Estimated by a model fitted to DFT

TiO2(112) (I41/amd)/CaCN2(01-12) (R-3m) interface / surrogate r2SCAN+rVV10 / work per unit area to separate the interface into two free surfaces: 0.69 J/m2
CoSi(100) (P213)/TiIr3(100) (Pm-3m) interface / surrogate r2SCAN+rVV10 / work per unit area to separate the interface into two free surfaces: 4.56 J/m2
P21/c As2Se3(010) on F-43m InP(110) / surrogate r2SCAN+rVV10 / work per unit area to separate the interface into two free surfaces: 0.4 J/m2
NiAl(110) (Pm-3m)/Ca3SiO(100) (Pnma) interface / surrogate r2SCAN+rVV10 (remark: this method failed a lab check: work of separation) / work per unit area to separate the interface into two free surfaces: 1.29 J/m2
Ag(100) (Fm-3m)/InGaO3(0001) (P63/mmc) interface / surrogate r2SCAN+rVV10 (remark: this method failed a lab check: work of separation) / work per unit area to separate the interface into two free surfaces: 0.9 J/m2
PtSb(10-10) (P63/mmc)/Ni2Si(101) (Pnma) interface / surrogate r2SCAN+rVV10 / work per unit area to separate the interface into two free surfaces: 2.1 J/m2
BaZnOS(010) (Cmcm)/ZnCr2O4(100) (Fd-3m) interface / surrogate r2SCAN+rVV10 / work per unit area to separate the interface into two free surfaces: 0.93 J/m2
BiOF(001) (P4/nmm)/BaSnO3(100) (Pm-3m) interface / surrogate r2SCAN+rVV10 / work per unit area to separate the interface into two free surfaces: 0.73 J/m2
Pt2Si(101) (I4/mmm)/Mo3Si(100) (Pm-3n) interface / surrogate r2SCAN+rVV10 / work per unit area to separate the interface into two free surfaces: 3.82 J/m2
TaIr3(111) (Pm-3m)/Cr3C2(001) (Pnma) interface / surrogate r2SCAN+rVV10 / work per unit area to separate the interface into two free surfaces: 5 J/m2
LaPt2(100) (Fd-3m)/AuZn(111) (Pm-3m) interface / surrogate r2SCAN+rVV10 / work per unit area to separate the interface into two free surfaces: 2.68 J/m2
Pt(100) (Fm-3m)/ThRh3(100) (Pm-3m) interface / surrogate r2SCAN+rVV10 / work per unit area to separate the interface into two free surfaces: 4.63 J/m2
SiO2(101) (P41212)/GaAsO4(0001) (P3121) interface / surrogate r2SCAN+rVV10 / work per unit area to separate the interface into two free surfaces: 2.58 J/m2
film of Cd(0001) on Nb-ended NbB2(0001) / surrogate r2SCAN+rVV10 (remark: this method has passed no lab check, and failed one on pairs that react) / reversible work per unit area to separate the interface into two free surfaces: 3.21 J/m2
LaZn(110) (Pm-3m)/SiTe2(01-11) (P-3m1) interface / surrogate r2SCAN+rVV10 / work per unit area to separate the interface into two free surfaces: 2.01 J/m2
Hf2S(10-12) (P63/mmc)/HoN(100) (Fm-3m) interface / surrogate r2SCAN+rVV10 (remark: this method failed a lab check: work of separation) / work per unit area to separate the interface into two free surfaces: 2.74 J/m2
YSe(100) (Fm-3m)/La2Pd2O5(100) (P42/m) interface / surrogate r2SCAN+rVV10 (remark: this method failed a lab check: work of separation) / work per unit area to separate the interface into two free surfaces: 1.33 J/m2
MoO2(001) (P42/mnm)/Mo3Ga(111) (Pm-3n) interface / surrogate r2SCAN+rVV10 / work per unit area to separate the interface into two free surfaces: 3.41 J/m2
BaZrO3(100) (Pm-3m)/CdSnP2(100) (I-42d) interface / surrogate r2SCAN+rVV10 / work per unit area to separate the interface into two free surfaces: 0.59 J/m2
Fm-3m LaSe(100) on I4/mcm Ni2B(101) / surrogate r2SCAN+rVV10 / work per unit area to separate the interface into two free surfaces: 2.28 J/m2
Ca2Ge(001) (Pnma)/AlN(10-10) (P63mc) interface / surrogate r2SCAN+rVV10 / work per unit area to separate the interface into two free surfaces: 1.64 J/m2
Fm-3m RbBr(100) on Fm-3m CaO(100) / surrogate r2SCAN+rVV10 / work per unit area to separate the interface into two free surfaces: 0.32 J/m2
CdSe(110) (F-43m)/GaP(110) (F-43m) interface / surrogate r2SCAN+rVV10 / work per unit area to separate the interface into two free surfaces: 0.5 J/m2
Pm-3m VTc(100) on I4/mmm SrGa4(103) / surrogate r2SCAN+rVV10 / work per unit area to separate the interface into two free surfaces: 3.49 J/m2